ML estimates for known or invented materials (not simulated directly):

| compound | space group | system | method | remark | result |
|---|---|---|---|---|---|
| C4H6ClLiO6 | C2/c | (010) surface | ML-r²SCAN | - | specific surface energy 0.13 J m⁻² |
| AlAs₀.₃₁₂₅Sb₀.₆₈₇₅/In₀.₉₃₇₅Ga₀.₀₆₂₅As heterostructure, pseudomorphic on InP(001) | - | - | ML-HSE06+SOC | this method failed a lab check | conduction band step from AlAs₀.₃₁₂₅Sb₀.₆₈₇₅ to In₀.₉₃₇₅Ga₀.₀₆₂₅As -1.07 eV |